Rough figures, taken from calculations and perturbed at random

approximate HSE06 gives a nearest-neighbor pair of a vacancy on the O site and Mg substituting for Zr in baddeleyite (ZrO2) a binding energy of the 0 complex of 1.4 eV.
approximate HSE06 predicts that the N_O-N_O pair in MgO in Fm-3m has a transition level above valence band (+2/-1) of 2.11 eV.
approximate HSE06 predicts that S on the O sublattice and the Li-on-Zn substitution side by side in wurtzite ZnO (remark: Li_Zn probably holds its hole too weakly here; the host may rearrange around S_O(+2)) has a complex binding energy, Li_Zn(-1) + S_O(+2) → Li_Zn–S_O(+1) of 2 eV.
approximate HSE06 predicts that substitutional Ca on the Al site adjacent to one Ca atom in place of a host Al atom in 2H-AlN has a distance of the -1/-2 level below the conduction band of 3.43 eV.
approximate HSE06 predicts that a complex of Ti replacing a Si atom and a N vacancy in β-Si3N4 in P63/m has a binding energy (positive if they attract) (Ti_Si(-1) + v_N(-1) → Ti_Si–v_N(-2)) of 1.42 eV.
approximate HSE06 predicts that Ti on Zn moving with a neighbouring V_Zn carrying total charge 0 in ZnS (zinc-blende) has an energy barrier for diffusion (excluding formation) (in all three dimensions) of 1.19 eV.
approximate r2SCAN predicts that W_i in the +2 charge state in monoclinic HfO2 (remark: The program warned of excitonic_instability at the lowest form or on the highest hop, so an electronic state may not be the lowest; At the highest saddle the closed shell isn't the lowest electronic state; If the spin changes on the way, to 2 unpaired electrons, the barrier in r2SCAN could be as low as 2.65 eV; If the spin changes on the way, to 2 unpaired electrons, the barrier in HSE06 could be as low as 2.78 eV) has a diffusion barrier (along [1 0 1]) of 3.23 eV.
approximate HSE06 gives a complex of a sodium atom occupying a copper site and zinc substituting for copper in cuprite (Cu2O) a binding energy for Na_Cu(0) + Zn_Cu(+1) → Na_Cu–Zn_Cu(+1) of 0.35 eV.